Estimates for ideal, clean interfaces

With surrogate r2SCAN+rVV10, we obtain for Pnnm NiSb2(101) on Cmmm Ta5B6(010) a work of separation (WoS) of 2.8 J/m².
With surrogate r2SCAN+rVV10, we obtain for cubic CdS (110) on tetragonal AlInP2 (112) [zincblende (110)] a work of separation (WoS) of 1.6 J/m².
With surrogate r2SCAN+rVV10, we obtain for cubic CdS (110) on cubic CsBr (110) a work of separation (WoS) of 0.5 J/m².
Calculations on hexagonal YB2 (10-11) on cubic Ta3Al2C (100) with surrogate r2SCAN+rVV10 yield a work of separation (WoS) of 3.9 J/m².
Calculations on orthorhombic LaRh (111) on β-Mo2N (001) with surrogate r2SCAN+rVV10 yield a work of separation (WoS) of 2.5 J/m².
Calculations on antiperovskite Ti3AlN (110) on tetragonal Ni2B (101) with surrogate r2SCAN+rVV10 yield a work of separation (WoS) of 4.5 J/m².
Calculations on P63/mmc V2AlC(0001) on Pm-3m ZrRh3(100) with surrogate r2SCAN+rVV10 yield a work of separation (WoS) of 5.7 J/m².
With surrogate r2SCAN+rVV10, we obtain for cubic NaBr (100) on tetragonal CdSnAs2 (100) a work of separation (WoS) of 0.2 J/m².
Calculations on P6/mmm LaZn5(0001) on Pm-3m SrHg(111) with surrogate r2SCAN+rVV10 yield a work of separation (WoS) of 2 J/m².
With surrogate r2SCAN+rVV10, we obtain for bcc Ta (110) on orthorhombic CaZrO3 (100) (remark: this method failed a lab check: work of separation) a work of separation (WoS) of 2.2 J/m².
Calculations on Pm-3m BaSnO3(110) on P21/m HfSe3(10-1) with surrogate r2SCAN+rVV10 yield a work of separation (WoS) of 0.9 J/m².
Calculations on hexagonal Nb3Se4 (10-10) on cubic TmAu (110) with surrogate r2SCAN+rVV10 yield a work of separation (WoS) of 2 J/m².